# ML estimates

[ML-r²SCAN] Mn3CoZn2 (P4/mmm, No. 123): modulus of rigidity = 65 GPa
[ML-r²SCAN] ZrNbMn4 (R3m, No. 160): modulus of rigidity = 81 GPa
[ML-r²SCAN] Sr4HgCdSn2 (R-3m, No. 166): modulus of rigidity = 21.9 GPa
[ML-r²SCAN] CaFeIn (Pnma, No. 62): modulus of rigidity = 27.8 GPa
[ML-r2SCAN+rVV10] Cr2ZrGeS6 (Fdd2, No. 43): modulus of rigidity = 37.5 GPa
[ML-r2SCAN+rVV10] NaIn2Ga (P3m1, No. 156): modulus of rigidity = 17.0 GPa
[ML-r²SCAN] TiPtZn (P63/mmc): modulus of rigidity = 57 GPa
[ML-r²SCAN] Fe2WC2O7 (P212121, No. 19): modulus of rigidity = 27.9 GPa
[ML-r²SCAN] PdCuZn (I4mm, No. 107): modulus of rigidity = 45.4 GPa
[ML-r²SCAN] Ta2CAs (P4/mmm, No. 123): modulus of rigidity = 121 GPa
[ML-r²SCAN] Ba3Nb16O23 (Cmmm): modulus of rigidity = 110 GPa
[ML-r²SCAN] Ni6AlSn (P-3, No. 147): modulus of rigidity = 78 GPa